Machine-learning estimates, not calculations

Task: estimate the ML-estimated HSE06 result for Ba occupying one Hf site paired with the La_Hf substitutional defect at nearest-neighbour distance in monoclinic HfO2.
Answer: charge-neutral pair binding energy 0.7 eV

Q: What does surrogate HSE06 give for a nearest-neighbor pair of an extra, interstitial copper atom and interstitial copper in beta-Ga2O3 in C2/m?
A: The equilibrium binding energy at the host's own trapped hole's level is -1 eV.